A fitted model's guesses for materials that may not exist:

ML-r2SCAN+rVV10 run on triclinic Ba6ZrSc6In2Se18 in #1, at T = 300 K finished: median speed (heat carriers) = 1.67 km/s
ML-r2SCAN run on triclinic Be2GeSnN4 in #1, at T = 300 K finished: median speed (heat carriers) = 4.29 km/s
ML-r2SCAN run on orthorhombic MnZnCoO4 in #74, at T = 300 K finished: median speed (heat carriers) = 3.65 km/s
ML-r2SCAN run on trigonal Al4HgSbRuO11 in #157, at T = 300 K finished: median speed (heat carriers) = 3.22 km/s